# Surrogate-model predictions for known or invented materials (not simulated directly)

| Crystal | Space group | Functional | Volumetric mass density [g/cc] |
|---|---|---|---|
| Cu3NpO4 | P-62m | ML-r²SCAN | 7.55 |